Estimates for ideal, clean interfaces

estimated r²SCAN+rVV10 run on SrPd₅(101̄0)/CoSn(101̄0) finished: work per unit area to separate the interface into two free surfaces = 3.58 J m⁻²